Estimates, from a fitted model

compound | ML-estimated Debye temperature [K]
Bi2IPt2 is 126
Ba2CuTe0.15Mo0.85O6 (No. 87) is 355
MnO2P2Sr2Zn2 is 290
Ca0.35Sr0.65Pd3P is 229
OSe3Ta3 (No. 176) is 238
B2CaRu2 is 399
TiAlB is 835
As6Ga2Sr5 is 259
Cu2MgO2Se2Sr2 is 294
InOPt is 256
PrRhTaZn is 200
Sr3.63La0.37Ge0.63Sb1.37Se8 is 206
Cr0.01Rh0.99 is 493
MnO6Sr2Tc is 415
NbW (Im-3m) is 319
Cd3Li2S10 is 294
Co20S2Y is 406
Ca4Pd7Si6 is 307
CeCoMg2 is 243
TbIn4Mo is 241
Hf0.25Ti1.75FeN is 527
AlBTa2 is 431
Sr0.9Ca0.1PPd3 is 226
As0.8P0.2Se is 165